# A fitted model's guesses for materials that may not exist (not simulated directly)

ML-r2SCAN run on PdPtNi intermetallic (P3m1, no. 156) finished: ρλ along the most favorable axis = 5.58 ×10⁻¹⁶ Ω m²
ML-r2SCAN run on Hf2Ta5Ag2Ir5Rh2 (Cm) finished: imaginary part of the interband dielectric function at 3 eV = 20.0
ML-r2SCAN run on Pr3RuO7 (praseodymium ruthenium oxide) (Cmcm, no. 63) (remark: 4f levels left out) finished: estimated change in band gap per unit volumetric strain = 1.16 eV
ML-r2SCAN run on Sc8Ti6N5O2 (Ibca, no. 73) finished: v_F,rms = 2.16 ×10⁵ m/s
ML-r2SCAN run on BaZnPF (P4/nmm, no. 129) finished: α_e = 1.11
ML-r²SCAN+U run on Ba2LuUO6 (barium lutetium uranium oxide) (Fm-3m, no. 225), at T = 300 K finished: τ_median of heat-conducting phonons = 3.25 ps
ML-r²SCAN+rVV10 shifted to the HSE06 gap run on InI2Cl (P1, no. 1) finished: direct optical absorption coefficient α at λ = 589 nm = 0.0 per μm
ML-r2SCAN run on Th2MnBeCo2Si4 (P-4m2, no. 115) finished: maximum magnetic moment on an individual atom = 3.00 Bohr magnetons
ML-r²SCAN shifted to the HSE06 gap run on BaLaTcN4 (barium lanthanum technetium nitride) (P2_1/m, no. 11) finished: direct optical absorption coefficient α at λ = 589 nm = 0.0 per μm
ML-r²SCAN+rVV10 run on Cu4HfTe4 (I-42m) finished: m_h* (ab plane) = 0.74 m_e
ML-r2SCAN run on LaLu2Th4N7 (P63/mmc) finished: −ε_1/ε_2 at 633 nm = 0.55
ML-r²SCAN+U shifted to the HSE06 gap run on Li2AlNb2VO10 (I4/m, no. 87) finished: n(589 nm) = 2.21
ML-r2SCAN run on Ce2In5Fe12Pt6 intermetallic (Cmcm, no. 63) finished: elastic modulus = 122 GPa
ML-r²SCAN+rVV10 run on PH29C37O7 (P-1, no. 2) finished: estimated direct band gap = 3.08 eV
ML-HSE06 run on Li2RhGaSe4 (lithium rhodium gallium selenide) (I-4, no. 82) finished: estimated direct band gap = 2.04 eV
ML-r2SCAN run on CaZrSe2 (R-3m) finished: DOS(E_F) = 0.453 per eV per atom
ML-r²SCAN+rVV10 run on orthorhombic CoAsS(010) with a tetragonal MgSiAs2(001) overlayer finished: minimum distance across the interface d_min = 2.27 angstrom
ML-r2SCAN run on PdSc6S4 (palladium scandium sulfide) (Cmcm, no. 63) finished: D(E_F) = 0.513 per eV per atom
ML-r2SCAN run on Sr5F2 (strontium fluoride) (C2/m, no. 12) finished: DOS(E_F) = 0.554 per eV per atom
ML-r²SCAN+rVV10 run on U2In7CuTe5S (P-3m1), at 300 K finished: κ_ph = 0.89 W/(m·K)
ML-r2SCAN run on Ag3Zn2Ge (silver zinc germanide) (P-3m1, no. 164) finished: ρ_0 × λ = 12.0 ×10⁻¹⁶ Ω m²
ML-r2SCAN run on Au2NiIn intermetallic (P6_3/mmc, no. 194) finished: width of the energy range where the principal components of Re ε differ in sign = 0.000 eV
ML-r2SCAN run on RbCu2F8 (C2/m) finished: formation energy with SOC = -1.84 eV per atom
ML-r2SCAN run on Y4Ni2AlGe4 (yttrium nickel aluminum germanide) (C2/m, no. 12) finished: v_F,rms = 3.63 ×10⁵ m/s